Neural-network predictions for possibly hypothetical materials.

Ga3 N1 O3 in R-3m, no. 166, (11-23) surface plane | an ML model of the study of adsorption in HSE06+D4 (starting from r²SCAN's structures) | CH3 adsorption energy (HSE06+D4): -0.15 eV
Ag3CoF6 in C2/m | ML-r²SCAN+U and HSE06 | εs: 9.6
Cu3Au(111) on top of ZrO2-terminated BaZrO3(001) | ML-r²SCAN+rVV10 with HSE06 band edges | electron Schottky barrier: 1.85 eV
Cu2MgSiTeSe3 in Cm, Al on Si's site | ML-r²SCAN with HSE06 band edges (remark: further charges may be stable) | (1+/0) charge transition level above the VBM: 0.01 eV
Ni3Sn4(100) [C2/m] on Sb2Se3(101) [Pnma] | ML-r²SCAN+rVV10 with HSE06 band edges (remark: this method failed a lab check) | electron Schottky barrier: 0.59 eV
K1 Mg1 P1 Se4 in I-4, no. 82, at 300 K | ML-r²SCAN | isotopically pure lattice thermal conductivity: 0.52 W m-1 K-1
Br1 Cl1 H1 Rb1 in P23, no. 195 | ML-r²SCAN+rVV10 | shear modulus G: 5.1 GPa
Be1 Se1 in Amm2, no. 38 | ML-r²SCAN+rVV10 | compression modulus: 76 GPa
Bi in R-3m, no. 166, dilute Ga impurity | ML-r²SCAN+rVV10 | solution enthalpy referenced to the pure solute element: 0.59 eV
I2 O2 Sr2 Zn1 in C2/m, no. 12 | ML-HSEsol (remark: without LO-TO splitting) | highest optical phonon frequency at Γ: 647 cm-1
GeSb2Te4(0001) [R-3m] on a Mg2Si(111) [Fm-3m] substrate | ML-r²SCAN+rVV10 with HSE06 band edges | valence band lineup (GeSb2Te4 measured from Mg2Si): -0.30 eV
Al1 In1 S4 Zn1 in P6_3mc, no. 186, (11-20) surface plane | ML-r²SCAN+rVV10 | IP: 6.29 eV